Rough figures, taken from calculations and perturbed at random

Compound	Space group	System	Method	Result
monoclinic ZrO2	P21/c	V_O defect adjacent to the Sr-on-Zr substitution	approximate HSE06	-1/-2 thermodynamic level (from VBM) 4.83 eV
2H-WS2	P63/mmc	single Ta atom replacing W in the first coordination shell of substitutional N on the S site	approximate HSE06	transition level for -1/-2 relative to the VBM 0.4 eV